# Predictions of a model fitted to DFT for possibly hypothetical materials

Task: estimate the ML-r2SCAN+rVV10 with HSE06 band edges result for a Mg atom occupying a La lattice site (Mg_La) in LaAgTe2 (P-421m) (remark: further charges may be stable).
Answer: transition level ε(0/-) measured from the VBM 0.0 eV

Q: What does ML-HSE06 give for N on the Zn site (N_Zn) in SrZn2N2 (P-3m1) (remark: further charges may be stable)?
A: The transition level ε(0/-) measured from the VBM is 1.1 eV.